Estimates from a network trained on simulations for materials that may not exist (not calculations).

Task: estimate the ML-r2SCAN with HSE06 band edges result for the Ni/H-terminated diamond (110) interface (remark: this method failed a lab check).
Answer: electron barrier 4.9 eV

Task: estimate the ML-r2SCAN+rVV10 result for Bi2Se3 monolayer on a Sn (101) electrode.
Answer: unrelaxed work of separation 0.4 J/m²